Ti2MnNiCuGa (P3m1)
functional: ML-r²SCAN
bulk elastic modulus: 137 GPa

Ga2O2(CO3) (C2/c, #15)
functional: ML-r2SCAN+D4
bulk elastic modulus: 174 GPa

Li2MoSe4 (I-4, #82)
functional: ML-r2SCAN+rVV10
bulk elastic modulus: 19.8 GPa

PtGeS3 (C222_1, #20)
functional: ML-r²SCAN
bulk elastic modulus: 25.7 GPa

ZrMgAs2 (F-43m, #216)
functional: ML-r2SCAN+rVV10
bulk elastic modulus: 77 GPa

Ti3AlC4 (Pm-3m, #221)
functional: ML-PBEsol
bulk elastic modulus: 243 GPa

SrMgHf2Mn (Imm2, #44)
functional: ML-r²SCAN
bulk elastic modulus: 51.1 GPa

CsNdAu4Si4 (P4/nmm, #129)
functional: ML-r²SCAN
bulk elastic modulus: 64 GPa